Approximate values from a learned model for materials that may not exist

crystal, method, remark, predicted band gap Eg excluding band-tail states [eV]
amorphous Ge31Si12Sb12Se45, ML-r²SCAN+D3, a learned potential made the glass, 1.38